Within ML-r2SCAN meta-GGA, amorphous Sr₀.₄Te₀.₃₃Ti₀.₂₇O₁.₆ (remark: a learned potential made the glass) is found to have a predicted bandgap energy with band tails included of 2.93 eV.
Within ML-r2SCAN meta-GGA, amorphous SiYTiOxNy (Si:Y:Ti = 87:9:4, O:N = 62:38) (remark: a learned potential made the glass) is found to have a predicted bandgap energy with band tails included of 2.42 eV.
Within ML-r2SCAN meta-GGA, amorphous Ti65Sb35 oxynitride with 32% N (remark: a learned potential made the glass) is found to have a predicted bandgap energy with band tails included of 1.92 eV.
amorphous Sb₀.₂₆S₀.₇₄ was studied in ML-HSE06 hybrid DFT (remark: a learned potential made the glass), where its predicted bandgap energy with band tails omitted equals 1.94 eV.
Within ML-r2SCAN+D3, amorphous Ge₀.₁As₀.₀₆Sb₀.₀₆Te₀.₆₂Se₀.₁₆ (remark: a learned potential made the glass) is found to have a predicted bandgap energy with band tails omitted of 1.03 eV.
amorphous Sr₀.₅₂Al₀.₃₆Si₀.₁₂O₁.₃ was studied in ML-HSE06 hybrid DFT (remark: a learned potential made the glass), where its predicted bandgap energy with band tails included equals 4.74 eV.
Within ML-HSE06 hybrid DFT, amorphous Si₀.₀₉Te₀.₉₁ (remark: a learned potential made the glass) is found to have a predicted bandgap energy with band tails omitted of 1.24 eV.
amorphous Sc₀.₅₅Si₀.₃₁Y₀.₁₄O₁.₆₅₅ was studied in ML-r2SCAN meta-GGA (remark: a learned potential made the glass), where its predicted bandgap energy with band tails included equals 4.31 eV.
Within ML-r2SCAN meta-GGA, amorphous SiYOxNy (Si:Y = 65:35, O:N = 72:28) (remark: a learned potential made the glass) is found to have a predicted bandgap energy with band tails included of 3.67 eV.
Within ML-HSE06 hybrid DFT, amorphous As96Sr4 oxide (remark: a learned potential made the glass) is found to have a predicted bandgap energy with band tails included of 4.25 eV.
Within ML-HSE06 hybrid DFT, amorphous Ga₀.₀₅Si₀.₂₅Se₀.₁₂S₀.₅₈ (remark: a learned potential made the glass) is found to have a predicted bandgap energy with band tails omitted of 3.30 eV.
amorphous Si₀.₄₈Y₀.₄₁La₀.₁₁O₁.₇₄ was studied in ML-HSE06 hybrid DFT (remark: a learned potential made the glass), where its predicted bandgap energy with band tails included equals 5.72 eV.
Within ML-HSE06 hybrid DFT, amorphous Ge56Si15Se29 (remark: a learned potential made the glass) is found to have a predicted bandgap energy with band tails omitted of 1.66 eV.
Within ML-HSE06 hybrid DFT, amorphous Ge₀.₁₅Sb₀.₁Se₀.₅₂S₀.₂₃ (remark: a learned potential made the glass) is found to have a predicted bandgap energy with band tails omitted of 2.29 eV.
amorphous Si₀.₄₈La₀.₄₇Sr₀.₀₅O₁.₇₁₅ was studied in ML-r2SCAN meta-GGA (remark: a learned potential made the glass), where its predicted bandgap energy with band tails included equals 4.51 eV.
amorphous MgTaOxNy (Mg:Ta = 58:42, O:N = 87:13) was studied in ML-r2SCAN meta-GGA (remark: a learned potential made the glass), where its predicted bandgap energy with band tails included equals 3.27 eV.
Within ML-r2SCAN+D3, amorphous Si₀.₁₅Te₀.₂₅Se₀.₃₉S₀.₂₁ (remark: a learned potential made the glass) is found to have a predicted bandgap energy with band tails omitted of 1.48 eV.
amorphous Al₀.₃₆Si₀.₃₄Mg₀.₃O₁.₅₂ was studied in ML-HSE06 hybrid DFT (remark: a learned potential made the glass), where its predicted bandgap energy with band tails included equals 5.30 eV.
Within ML-r2SCAN+D3, amorphous Si₀.₁₅As₀.₂₇Te₀.₁₅Se₀.₄₃ (remark: a learned potential made the glass) is found to have a predicted bandgap energy with band tails omitted of 1.65 eV.
amorphous Ge₀.₂₂Si₀.₂₄Sb₀.₁Te₀.₁₉S₀.₂₅ was studied in ML-HSE06 hybrid DFT (remark: a learned potential made the glass), where its predicted bandgap energy with band tails omitted equals 1.71 eV.
amorphous Si84Al16 oxide was studied in ML-HSE06 hybrid DFT (remark: a learned potential made the glass), where its predicted bandgap energy with band tails included equals 6.16 eV.
Within ML-r2SCAN meta-GGA, amorphous Ir62Si29Y9 oxide (remark: a learned potential made the glass) is found to have a predicted bandgap energy with band tails included of 2.76 eV.
Within ML-HSE06 hybrid DFT, amorphous Si₀.₅₂Al₀.₄₁La₀.₀₇O₁.₇₆ (remark: a learned potential made the glass) is found to have a predicted bandgap energy with band tails included of 5.62 eV.
Within ML-r2SCAN meta-GGA, amorphous Mg₀.₅₇Si₀.₂₉Sc₀.₁₄O₁.₃₆ (remark: a learned potential made the glass) is found to have a predicted bandgap energy with band tails included of 4.17 eV.
Within ML-HSE06 hybrid DFT, amorphous SiAlTiOxNy (Si:Al:Ti = 56:40:4, O:N = 63:37) (remark: a learned potential made the glass) is found to have a predicted bandgap energy with band tails included of 3.50 eV.
Within ML-r2SCAN meta-GGA, amorphous As69Al27Sr4 oxide (remark: a learned potential made the glass) is found to have a predicted bandgap energy with band tails included of 3.48 eV.
amorphous Si₀.₂₁Se₀.₇₄S₀.₀₅ was studied in ML-HSE06 hybrid DFT (remark: a learned potential made the glass), where its predicted bandgap energy with band tails omitted equals 2.66 eV.
amorphous Ge₀.₁₆As₀.₂₅S₀.₅₉ was studied in ML-r2SCAN+D3 (remark: a learned potential made the glass), where its predicted bandgap energy with band tails omitted equals 2.22 eV.
Within ML-r2SCAN+D3, amorphous Ge₀.₂₆Si₀.₁₆Se₀.₅₈ (remark: a learned potential made the glass) is found to have a predicted bandgap energy with band tails omitted of 1.83 eV.
Within ML-r2SCAN meta-GGA, amorphous Y45Si38Ta17 oxynitride with 11% N (remark: a learned potential made the glass) is found to have a predicted bandgap energy with band tails included of 3.56 eV.
amorphous Mg₀.₄₆Si₀.₃₇Sc₀.₁₇O₁.₄₅₅ was studied in ML-HSE06 hybrid DFT (remark: a learned potential made the glass), where its predicted bandgap energy with band tails included equals 5.46 eV.
Within ML-HSE06 hybrid DFT, amorphous Si₀.₀₇As₀.₂₅Te₀.₂₉Se₀.₃₉ (remark: a learned potential made the glass) is found to have a predicted bandgap energy with band tails omitted of 1.83 eV.